Approximate values from a learned model for possibly hypothetical materials.

ML-r2SCAN+rVV10 gives P63/mmc WB2(10-12) on Pm-3m BaSnO3(100) (remark: this method failed a lab check) a work of separation of 2.36 J/m².
ML-r2SCAN+rVV10 predicts that the PdAs₂(111) (Pa3̄)/Si(100) (Fd3̄m) interface, lattice match 2 (remark: this method failed a lab check) has a work of separation of 2.36 J/m².
ML-r2SCAN+rVV10 gives the Ag(110) (Fm3̄m)/BaSiN₂(010) (Cmce) interface (remark: this method failed a lab check) a work of separation of 0.72 J/m².
ML-r2SCAN+rVV10 predicts that the PtP₂(100) (Pa3̄)/KTbS₂(101̄4) (R3̄m) interface (remark: this method failed a lab check) has a work of separation of 0.75 J/m².